| Formula | Space group | Case | Functional | Ionisation energy [eV] |
|---|---|---|---|---|
| BaCa(SeO4)2 | R-3 | (11-20) surface, from the bulk band edges | ML-HSE06 | 9.10 |
| beryllium telluride | P6$_3$mc | (21$\bar{3}$0) slab, from the bulk band edges | ML-HSE06 | 5.53 |